Learned estimates of DFT results for possibly hypothetical materials (not simulated directly)

compound & space group & theory & remark & result \\
\hline
NH$_4$PbCl$_3$ & R3, No. 146 & ML-r²SCAN & - & shear modulus G 7.4 GPa \\
ScZrTe & P-31m, No. 162 & ML-r²SCAN & - & shear modulus G 38.4 GPa \\
Rb$_2$PbO$_3$ & Cmc2$_1$, No. 36 & ML-r²SCAN & without LO-TO splitting & top zone-centre optical mode 595 cm-1 \\
BeGaBO$_4$ & I-4, No. 82 & ML-r²SCAN & - & effective hole mass 2.78 m₀ \\